These calculated values have been blurred a little, so none is exact

Crystal	Symmetry	Case	Theory	Migration barrier (within the (0 0 1) plane) [eV]
4H-SiC	P6₃mc, #186	interstitial indium diffusion, q=+1	approximate DFT-HSE06	3.56